These calculated values have been blurred a little, so none is exact

formula	space group	system	theory	migration barrier (in all three dimensions) [eV]
ZnTe (zinc telluride)	-	Ge interstitial migration, +2 charge state	approximate r²SCAN	0.96
Y3Al5O12	Ia-3d	Cr migration by the interstitial mechanism, garnet, charge +3, unpaired electrons: 3	approximate r²SCAN	1.8